## C₇H₉NO₆S (P1̄)
ML-r2SCAN results
electron effective mass: 5.9 mₑ

## K₈CaMgF₁₂ (R3̄c)
ML-r2SCAN results
electron effective mass: 0.58 mₑ

## Lu2Mg14Ti11O39 (Cc)
ML-r2SCAN results
electron effective mass: 9.8 mₑ

## NbS2Cl2 (P-1)
ML-r2SCAN+rVV10 results
electron effective mass: 1.96 mₑ

## SrBeGeO4 (P63)
ML-r2SCAN results
electron effective mass: 0.47 mₑ

## GdInWO₆ (Pna2₁)
ML-r2SCAN results
electron effective mass: 2.59 mₑ

## Na₂Bi₂OS₃ (C2)
ML-r2SCAN results
electron effective mass: 0.38 mₑ

## Co4B6O13 (I-43m)
ML-r2SCAN+U results
electron effective mass: 6.4 mₑ

## Rb₃Ce₂TlSe₆ (C2/m)
ML-r2SCAN+rVV10 results
electron effective mass: 39 mₑ

## KBaAlH₆ (F4̄3m)
ML-r2SCAN results
electron effective mass: 0.45 mₑ

## InCrNbO₇ (P3)
ML-HSE06 with spin-orbit coupling where it matters, over all directions results
electron effective mass: 4.4 mₑ

## H₂₀NO₁₆F (Pc)
ML-r2SCAN+rVV10 results
electron effective mass: 16.6 mₑ

## C8H10Br3N3O3 (P-1)
ML-r2SCAN+rVV10 results
electron effective mass: 6.1 mₑ

## MgV₂Cl₂(BCl₃) (P4/m)
ML-r2SCAN+U results
electron effective mass: 3.3 mₑ

## Sc₃TiAl₂CrO₁₁ (C2/m)
ML-r2SCAN+U results
electron effective mass: 3.3 mₑ

## BaNa₇FeCo₂O₈ (Pnma)
ML-r2SCAN+U results
electron effective mass: 0.86 mₑ

## C₁₂H₆Li₂O₄ (P2₁/c)
ML-r2SCAN+rVV10 results
electron effective mass: 4.3 mₑ

## Tl2SiSnCl6 (P1)
ML-r2SCAN+U+rVV10 results
electron effective mass: 0.85 mₑ

## CsGe (I4₁/acd)
ML-r2SCAN results
electron effective mass: 0.64 mₑ

## In₂Si₅Sb₂Te₁₃Se (Pm)
ML-r2SCAN+rVV10 results
electron effective mass: 0.42 mₑ

## LiAgTm₂O₄ (P2/m)
ML-r2SCAN results
electron effective mass: 0.71 mₑ

## RbNdHgSe₃ (Cmcm)
ML-r2SCAN+rVV10 results
electron effective mass: 0.263 mₑ

## Ge₄SnSe₅ (I4)
ML-r2SCAN+rVV10 results
electron effective mass: 0.202 mₑ

## HfZr₃Sn₄O₁₂ (P1)
ML-r2SCAN results
electron effective mass: 0.91 mₑ

## Cs₂LaNb₄Ag₂F₂₇ (Pnma)
ML-r2SCAN results
electron effective mass: 31 mₑ

## NaNd(CN₂)₂ (I422)
ML-r2SCAN results
electron effective mass: 0.97 mₑ

## Nb2SBr8 (F-43m)
ML-r2SCAN+rVV10 results
electron effective mass: 3.7 mₑ

## SiH₄CsN₃ (Pnma)
ML-r2SCAN+rVV10 results
electron effective mass: 0.48 mₑ

## MnPtF₆ (C2/c)
ML-r2SCAN+U+rVV10 results
electron effective mass: 3.8 mₑ

## ScAuO₃ (P2₁/m)
ML-r2SCAN results
electron effective mass: 1.32 mₑ

## RbScBr₃ (P1̄)
ML-r2SCAN+U+rVV10 results
electron effective mass: 4.2 mₑ

## Al₂Ge₂O₇ (Fd3̄m)
ML-HSE06 with spin-orbit coupling where it matters, over all directions results
electron effective mass: 0.33 mₑ